{"compound": "U3Ge38Bi4Pd12Au14", "space_group": "P-6m2", "method": "ML-r²SCAN", "formation energy per atom [eV per atom]": -0.14}
{"compound": "Ir8CuCa7F48", "space_group": "P1", "method": "ML-r²SCAN", "formation energy per atom [eV per atom]": -2.54}
{"compound": "Zn7Al2As2Te4Cl6", "space_group": "C222", "method": "ML-r2SCAN+rVV10", "formation energy per atom [eV per atom]": -0.90}
{"compound": "Ag5PdCa6", "space_group": "Cmmm", "method": "ML-r²SCAN", "formation energy per atom [eV per atom]": -0.32}
{"compound": "GaZn2Sc", "space_group": "P3m1", "method": "ML-r²SCAN", "formation energy per atom [eV per atom]": -0.43}
{"compound": "Sr2CrO5", "space_group": "P212121", "method": "ML-r²SCAN", "formation energy per atom [eV per atom]": -2.63}
{"compound": "Nd4O4Se3", "space_group": "Fm-3m", "method": "ML-r2SCAN+rVV10", "formation energy per atom [eV per atom]": -3.05}
{"compound": "Au2Sr2RaBaN2", "space_group": "Cmmm", "method": "ML-r²SCAN", "formation energy per atom [eV per atom]": -0.67}
{"compound": "Rh3PtCe2", "space_group": "Cm", "method": "ML-r²SCAN", "formation energy per atom [eV per atom]": -0.86}
{"compound": "RuTi2MgLiC2O3", "space_group": "R3m", "method": "ML-r²SCAN", "formation energy per atom [eV per atom]": -1.83}
{"compound": "TlGaI4", "space_group": "P21/c", "method": "ML-r2SCAN+rVV10", "formation energy per atom [eV per atom]": -0.64}
{"compound": "BaIr4B4", "space_group": "P42/n", "method": "ML-r²SCAN", "formation energy per atom [eV per atom]": -0.46}